Source of all values: a machine-learned model estimating the named method's output, not calculations or measurements. Some random noise has been added.

The estimated HSE06 result for the E_bind (neutral defects, energy cost of separating the pair) of a C–Sc defect pair (C_Ge–Sc_Ge) in zincblende SiGe (an ordered alloy) is 0.59 eV.
Our estimated HSE06 estimate of the binding energy (drop in energy from two distant neutral defects to one neutral pair) for an adsorbed Na atom paired with the N_Mo substitutional defect at nearest-neighbour distance in 1L-MoTe2 is 1.7 eV.
Our estimated r2SCAN estimate of the minimum segregation energy (interface minus semiconductor interior, at the most favourable site) for the B-on-Ge substitution at the boundary between Ge(110) and a film of GdSi (remark: an idealized interface) is -0.94 eV.
Estimated HSE06 pair binding energy (neutral defects, isolated defects minus complex) for the complex formed by vanadium incorporated on the Ge sublattice and a Co interstitial defect in zincblende Si0.5Ge0.5 (#216, an ordered alloy): 1.1 eV.
Estimated r²SCAN+rVV10 puts the relaxed film-substrate work of separation for CuAu(101) in contact with Co2Si-structured Ni2Si(210) across an interface containing C at a dose of 6.4e14 cm^-2 (remark: this method has passed no lab check, and failed one on pairs that react) at about 2.66 J/m².
In the case of the Ag(001)/C40-structured NbSi2(11-21) interface after the addition of O at a coverage of 1 ML (remark: not checked against measurements), the relaxed work of separation (impurity left on the energetically preferred surface) from estimated r2SCAN is 0.41 J/m².
For a system consisting of a complex of one vacancy and two As and two Sb on adjoining lattice sites in diamond cubic silicon (No. 227) (remark: all defects neutral), the estimated HSE06 overall binding energy is 7.0 eV.
Estimated HSE06 pair binding energy for neutral pair from neutral constituents (positive if bound) for the Sb–Si complex (Sb_S–Si_W) in tungstenite (WS₂) (P6₃/mmc): about 0.5 eV.
The sequential binding energy (energy with which the preformed neutral cluster holds one further neutral interstitial) for interstitial Na added to a monovacancy with one Sb substituted in its first shell in Si, according to estimated HSE06, is 2.0 eV.
Note on the Ag(001)-on-Ru-ended caesium chloride-structured RuSi(111) interface carrying 10.2 B atoms per square nanometre (remark: not checked against measurements): work of separation (relaxed, with the impurity staying on whichever surface gives the lower energy) with estimated r2SCAN is 1.8 J/m².
In the case of a Cl_{C}-N_{i} pair in 4H-SiC, the pairing energy (neutral pair from neutral constituents, positive means attraction) from estimated HSE06 is 3.08 eV.
In estimated HSE06, the binding energy (energy cost of separating the pair) for neutral defects associated with the Bi_Hf-Te_O associate in hafnium orthosilicate (I4_1/amd) is 1.0 eV.
Going by estimated r²SCAN+rVV10, the relaxed work of separation (cost per unit area of detaching the film, with the impurity on the more favourable face) for a film of Cu3Au(111) on Co-ended FeSi-structured CoSi(111) with H impurities at 7.0e14 cm⁻² at the interface (remark: this method has passed no lab check, and failed one on pairs that react) should be 2.0 J/m².
Entry for the F interstitial held at the vacancy-centred Be2V cluster in Ge: estimated HSE06 attachment energy (one extra neutral interstitial joining a neutral cluster, positive if bound) = 3.7 eV.
The estimated HSE06 number for the association energy (isolated defects minus complex) for neutral pair from neutral constituents of Bi on Si's site next to Cu on Ge's site in zinc-blende SiGe (F-43m, an ordered alloy) is about 1.73 eV.
